Estimated by a model fitted to DFT

Task: estimate the estimated r2SCAN+rVV10 result for a film of tetragonal MoB (001) on B1 MgO (100) (remark: this method failed a lab check: work of separation).
Answer: work of separation per unit area 0.7 J/m2

Task: estimate the estimated r2SCAN+rVV10 result for P-3m1 SrMg2Sb2(0001) on Pnma SrZrO3(010).
Answer: work of separation per unit area 1.3 J/m2

Q: What does estimated r2SCAN+rVV10 give for a film of body-centered cubic W (110) on ζ-Fe2N-type W$_2$C (111)?
A: The work of separation per unit area is 5.3 J/m2.

Task: estimate the estimated r2SCAN+rVV10 result for a film of monoclinic TaSb$_2$ (001) on cubic antiperovskite Na$_3$OCl (110) (remark: this method failed a lab check: work of separation).
Answer: work of separation per unit area 1 J/m2

Q: What does estimated r2SCAN+rVV10 give for a film of hexagonal BeO (11$\bar{2}$0) on rhombohedral RbSmSe$_2$ (10$\bar{1}$4)?
A: The work of separation per unit area is 0.4 J/m2.

Q: What does estimated r2SCAN+rVV10 give for a film of γ-Ni (111) on tetragonal CuGaS$_2$ (101) (remark: this method failed a lab check: work of separation)?
A: The work of separation per unit area is 2 J/m2.

Task: estimate the estimated r2SCAN+rVV10 result for the interface between Pd (111) and α-cristobalite-type SiO$_2$ (111) (remark: this method failed a lab check: a work of adhesion's change between two substrates).
Answer: interface separation energy 0.8 J/m2

Task: estimate the estimated r2SCAN+rVV10 result for the interface between La (001) and corundum-type Al$_2$O$_3$ (0001) (remark: this method failed a lab check: a work of adhesion's change between two substrates).
Answer: interface separation energy 1.8 J/m2